Li4Al4B4Se9S5 (space group C2, #5) by ML-r2SCAN meta-GGA → heat of formation -0.9 eV per atom
Y2IrInC (space group P4/mmm) by ML-GGA-PBEsol → ρ(300 K) 21 μΩ cm
tetragonal LaOBr(001)/orthorhombic PtGe2(110) by ML-r2SCAN+rVV10 (remark: this method failed a lab check) → ideal work of separation 0.3 J/m^2
glassy Fe67B18Nb9Cr6 by ML-r2SCAN meta-GGA (remark: a learned potential made the glass) → per-atom formation energy 0.1 eV per atom
Na13MnCd3Ir2 (space group Imm2, #44) by ML-GGA-PBEsol → ρ(300 K) 37 μΩ cm
Ca(O2)3 (space group Pna21) by ML-HSE06 hybrid DFT → optical permittivity ε_opt 2.7
Al3Au on amorphous ZrO2 by ML-r2SCAN meta-GGA (remark: a learned potential made the glass) → work of separation W_sep without relaxation 2.2 J/m^2
Ge40As31Se29 glass by ML-r2SCAN+rVV10 (remark: a learned potential made the glass) → density 4.8 g cm⁻³
Ca6Cu3Sn12As19 (space group P-43m), (100) surface by ML-r2SCAN meta-GGA → E_surf 0.5 J/m^2
Sr3In5BiIr4Pd6 (space group Immm, #71), (100)-oriented surface by ML-r2SCAN meta-GGA → WF 3.9 eV
Ti3Cr5Zn2 (space group P4/mmm, #123), (211)-oriented surface by ML-r2SCAN meta-GGA → E_surf 2.0 J/m^2
SrY2O4 (space group Pnma, #62), O vacancy hopping, ion charge: -2, path: the easiest by ML-HSE06 on a learned potential's paths → migration energy ΔE_m 0.6 eV